P-4m2 HgCdTe2(001) [zincblende (100)] on a Pm-3m LaAlO3(110) substrate was studied in ML-r2SCAN+rVV10 with HSE06 band edges, where its VBO (HgCdTe2 − LaAlO3) equals 2.41 eV.

Within an ML model of a learned potential, amorphous Ge–Sb–Te–Se (32 at.% Ge, 27 at.% Sb, 19 at.% Te and 22 at.% Se) is found to have a mass per unit volume of 5.35 g/cm³.

A (101) slab of LiRu2Al intermetallic (P4/mmm) was studied in ML-DFT-r2SCAN, where its WF equals 3.89 eV.

Within ML-r2SCAN with HSE06 band edges, Pb vacancy in RbPbPdSe3 (P212121) (in the growth that favours it most) (remark: further charges may be stable) is found to have a formation energy with the Fermi level at midgap of 1.08 eV.

Within ML-DFT-r2SCAN, SrAg2V4O12 (P4/nbm) is found to have a static ε_r of 9.2.

Within ML-r2SCAN+U, TmCu3Fe4O12 (thulium copper iron oxide) (P2_12_12) is found to have a static ε_r of 27.5.

Within ML-DFT-r2SCAN, a (11-1) slab of Ti5Te8 (titanium telluride) (C2/m) is found to have a r2SCAN-calculated hydrogen adsorption energy ΔE_H of 0.57 eV.

Within ML-DFT-r2SCAN, RaCa2O3 (radium calcium oxide) (Immm) is found to have a modulus of rigidity (G) of 48.6 GPa.

In0.9375Ga0.0625As/MgS0.9375Se0.0625 on InP(001) was studied in ML-HSE06 + SOC (remark: this method failed a lab check), where its VBO (In0.9375Ga0.0625As − MgS0.9375Se0.0625) equals 2.22 eV.

Within ML-DFT-r2SCAN, NaLuMo2O8 (sodium lutetium molybdenum oxide) (I-4) is found to have a m_h of 3.5 m₀.

Within ML-r2SCAN+rVV10, amorphous HfSrON (32.9 at.% Hf, 2.9 at.% Sr, 55.2 at.% O and 9 at.% N) (remark: a learned potential made the glass) is found to have a density (d) of 9.22 g/cm³.

Within ML-r2SCAN with hybrid band edges, a film of HfxZr1−xO2 (x = 0.7) on GaN (remark: a learned potential made the glass; this method failed a lab check) is found to have a CBO (barrier for electrons) of 1.67 eV.

Within ML-DFT-r2SCAN, HfNi2Si2 on top of Si(110), with Ba segregation is found to have an interfacial energy of 1.07 J/m^2.

the LaxY1−xAlO3 (x = 0.5)/PbGeO3 heterojunction, pseudomorphic on SrTiO3(001) was studied in an ML model of a dielectric-dependent hybrid + SOC (remark: this method failed a lab check), where its VBO (La0.5Y0.5AlO3 − PbGeO3) equals -0.92 eV.

K4Ti3TcO10 (potassium titanium technetium oxide) (P1) was studied in ML-r2SCAN, quasi-harmonic to first order, where its mean linear thermal expansion coefficient at 300 K from r2SCAN equals 11.4 10⁻⁶/K.

Ti5Ir intermetallic (Cmmm) was studied in ML-DFT-r2SCAN, where its Drude plasma frequency equals 2.86 eV.

Within ML-DFT-r2SCAN, Sr2Ni3PdGe4 (P-4m2) is found to have a Drude plasma frequency of 4.58 eV.

Within ML-r2SCAN with HSE06's shift, amorphous Si42Se38S20 (remark: a learned potential made the glass; this method failed a lab check) is found to have a predicted E_Tauc of 2.43 eV.

Within ML-DFT-r2SCAN, a (311) slab of Ag2P7 (silver phosphide) (C2/m) is found to have a surface energy of 0.62 J/m^2.

Within ML-DFT-r2SCAN, amorphous W–Ca–Sn (66 at.% W, 25 at.% Ca and 9 at.% Sn) (remark: a learned potential made the glass) is found to have a formation energy per atom of 0.46 eV/atom.

SrCaSnPI (R3m) was studied in ML-r2SCAN+rVV10, where its bulk modulus K equals 34.1 GPa.

A (100) slab of TmTi13 intermetallic (Fm-3c) was studied in ML-DFT-r2SCAN, where its WF equals 3.45 eV.

Within an ML model of a dielectric-dependent hybrid + SOC, the PbTiO3/KxNa1−xSbO3 (x = 0.5) heterojunction, pseudomorphic on NdScO3(001) (remark: this method failed a lab check) is found to have a VBO (PbTiO3 − K0.5Na0.5SbO3) of 1.56 eV.

Within ML-DFT-r2SCAN, the (101) Gd3POCl4 surface (I4/mcm) is found to have a valence band maximum below the vacuum level of 5.11 eV.